Estimated by a model fitted to DFT

[surrogate r2SCAN+rVV10] OsAs2(101) (Pnnm)/CsAu(100) (Pm-3m) interface: work of separation W_sep = 1.08 J/m²
[surrogate r2SCAN+rVV10] AlB2(10-11) (P6/mmm)/MnO2(110) (P4_2/mnm) interface (remark: this method failed a lab check: work of separation): work of separation W_sep = 2.3 J/m²
[surrogate r2SCAN+rVV10] CuGaSe2(110) (I-42d)/ScPtSb(110) (F-43m) interface: work of separation W_sep = 1.12 J/m²
[surrogate r2SCAN+rVV10] SiC2N4(100) (Pn-3m)/CaS(100) (Fm-3m) interface: work of separation W_sep = 0.79 J/m²
[surrogate r2SCAN+rVV10] ZrTe2(0001) (P-3m1)/CsGeI3(11-20) (R3m) interface (remark: this method failed a lab check: work of separation): work of separation W_sep = 0.15 J/m²
[surrogate r2SCAN+rVV10] CaHI(001) (P4/nmm)/La2O2Te(102) (I4/mmm) interface: work of separation W_sep = 0.26 J/m²
[surrogate r2SCAN+rVV10] Pt(111) bonded to Na2O(110) (remark: this method failed a lab check: a work of adhesion's change between two substrates): work of separation W_sep = 1.3 J/m²
[surrogate r2SCAN+rVV10] Th(100) (Fm-3m)/TiNiSn(100) (F-43m) interface (remark: this method failed a lab check: work of separation): work of separation W_sep = 2.61 J/m²
[surrogate r2SCAN+rVV10] Nb3Si2(111) (P4/mbm)/ErMg(100) (Pm-3m) interface: work of separation W_sep = 2.99 J/m²
[surrogate r2SCAN+rVV10] Ti6Ge5(110) (Ibam)/LuRh2(111) (Fd-3m) interface: work of separation W_sep = 4.27 J/m²
[surrogate r2SCAN+rVV10] Ru(10-11) (P6_3/mmc)/CaSnO3(0001) (R-3) interface (remark: this method failed a lab check: work of separation): work of separation W_sep = 1.04 J/m²
[surrogate r2SCAN+rVV10] Os(0001) bonded to Si-terminated Mo5Si3(110) (remark: this method has passed no lab check, and failed one on pairs that react): work of separation W_sep = 4.49 J/m²
[surrogate r2SCAN+rVV10] TbMg(100) (Pm-3m)/RbLaO2(10-14) (R-3m) interface (remark: this method failed a lab check: work of separation): work of separation W_sep = 1.51 J/m²
[surrogate r2SCAN+rVV10] Bi(0001) bonded to Sr-terminated SrVO3(001) (remark: this method has passed no lab check, and failed one on pairs that react): work of separation W_sep = 0.56 J/m²
[surrogate r2SCAN+rVV10] Imm2 Cu2GeTe3(010) on Pbcn W2C(010): work of separation W_sep = 2.39 J/m²
[surrogate r2SCAN+rVV10] P-6m2 MoP(10-11) on Pnma BaBr2(001) (remark: this method failed a lab check: work of separation): work of separation W_sep = 0.83 J/m²
[surrogate r2SCAN+rVV10] Fm-3m Rh2P(110) on Ama2 Sr2GeSe4(100) (remark: this method failed a lab check: work of separation): work of separation W_sep = 0.98 J/m²
[surrogate r2SCAN+rVV10] HoTe(100) (Fm-3m)/Cu3Sn(001) (Pmmn) interface: work of separation W_sep = 1.3 J/m²
[surrogate r2SCAN+rVV10] Ag2F(01-11) (P-3m1)/Ti(0001) (P6_3/mmc) interface: work of separation W_sep = 4 J/m²
[surrogate r2SCAN+rVV10] NaF(100) (Fm-3m)/SnS2(0001) (P-3m1) interface: work of separation W_sep = 0.26 J/m²
[surrogate r2SCAN+rVV10] Fe3O4(110) (Fd-3m)/MoC(10-10) (P-6m2) interface: work of separation W_sep = 3.04 J/m²
[surrogate r2SCAN+rVV10] Ir2P(110) (Fm-3m)/Mo2N(001) (I4_1/amd) interface: work of separation W_sep = 3.42 J/m²
[surrogate r2SCAN+rVV10] CaAg(001) (Cmcm)/Ti(10-10) (P6_3/mmc) interface: work of separation W_sep = 2.16 J/m²
[surrogate r2SCAN+rVV10] HfGe2(001) (Cmcm)/Xe(111) (Fm-3m) interface (remark: this method failed a lab check: work of separation): work of separation W_sep = 0.23 J/m²
[surrogate r2SCAN+rVV10] WN(10-12) (P-6m2)/BaTiO3(100) (P4mm) interface (remark: this method failed a lab check: work of separation): work of separation W_sep = 3.17 J/m²
[surrogate r2SCAN+rVV10] Ti2Se(010) (Pnnm)/ZrTe2(0001) (P-3m1) interface: work of separation W_sep = 1.22 J/m²
[surrogate r2SCAN+rVV10] Re(0001) bonded to Al2SiO5(101) (remark: this method failed a lab check: a work of adhesion's change between two substrates): work of separation W_sep = 1.05 J/m²
[surrogate r2SCAN+rVV10] Pd4S(001) (P-42_1c)/KLaO2(10-14) (R-3m) interface (remark: this method failed a lab check: work of separation): work of separation W_sep = 1.6 J/m²
[surrogate r2SCAN+rVV10] Dy(0001) (P6_3/mmc)/Mg(10-11) (P6_3/mmc) interface: work of separation W_sep = 1.82 J/m²
[surrogate r2SCAN+rVV10] Na3OCl(110) (Pm-3m)/RbNdSe2(10-14) (R-3m) interface: work of separation W_sep = 0.72 J/m²
[surrogate r2SCAN+rVV10] BiVO4(11-1) (C2/c)/La3TaO7(001) (Cmcm) interface: work of separation W_sep = 0.98 J/m²
[surrogate r2SCAN+rVV10] NbN(100) (Fm-3m)/TiSb2(101) (I4/mcm) interface: work of separation W_sep = 1.4 J/m²